Rough figures, taken from calculations and perturbed at random

According to approximate DFT-HSE06, W on Mo's site next to interstitial H in 2H-MoS2 (space group P63/mmc) has an association energy (Fermi energy at the conduction band edge, energy released on pairing) of -0.27 eV. According to approximate DFT-HSE06, N on O's site next to N on O's site in Cu2O (space group Pn-3m) has an association energy ((N_O-N_O)′′ from N_O′ + N_O′, energy released on pairing) of -0.51 eV. According to approximate DFT-HSE06, the S_As–H_i pair in ZB gallium arsenide has an association energy ((S_As-H_i)^{×} from S_As^{•} + H_i′, energy released on pairing) of 0.56 eV. At the approximate DFT-HSE06 level, In on Ga's site next to a vacancy of O in beta-Ga2O3 (space group C2/m) shows an association energy ((In_Ga-V_O)^{••} from In_Ga^{×} + V_O^{••}, energy released on pairing) of -0.44 eV. According to approximate DFT-HSE06, the C_N–Ca_Ga pair in wurtzite gallium nitride (space group P6_3mc, No. 186) has an association energy (Fermi energy at mid-gap, energy released on pairing) of -0.56 eV. At the approximate DFT-HSE06 level, Ga on Mg's site next to Ti on Mg's site in MgO (space group Fm-3m) shows an association energy (neutral defects, energy released on pairing) of 0.56 eV. According to approximate DFT-HSE06, the Si_Hf–V_Hf pair in monoclinic hafnia (space group P2_1/c, No. 14) (remark: Si_Hf–v_Hf(-4) may not be converged; Si_Hf–v_Hf can rearrange into a lower defect; v_Hf(-4) may not be converged) has an association energy ((Si_Hf-V_Hf)′′′′ from Si_Hf^{×} + V_Hf′′′′, energy released on pairing) of 1.86 eV. According to approximate DFT-HSE06, the Y_Zr–V_O pair in zircon (ZrSiO4) has an association energy ((Y_Zr-V_O)′ from Y_Zr′ + V_O^{×}, energy released on pairing) of 0.06 eV. According to approximate DFT-HSE06, the Ta_Hf–Y_Zr pair in HfZrO4 (HZO) (space group Pc, No. 7) (chemically ordered alloy) has an association energy (neutral defects, energy released on pairing) of 4.3 eV. According to approximate DFT-HSE06, the P_Se–V_W pair in 2H-tungsten diselenide (remark: P_Se–v_W(-3) may not be converged; P_Se–v_W can rearrange into a lower defect) has an association energy ((P_Se-V_W)′′′ from P_Se′ + V_W′′, energy released on pairing) of -0.54 eV. According to approximate DFT-HSE06, a vacancy of O next to interstitial H in wurtzite BeO (space group P63mc) has an association energy (neutral defects, energy released on pairing) of 2.3 eV. At the approximate DFT-HSE06 level, Ti on Si's site next to interstitial F in 4H-SiC (space group P63mc) shows an association energy (neutral defects, energy released on pairing) of 1.25 eV.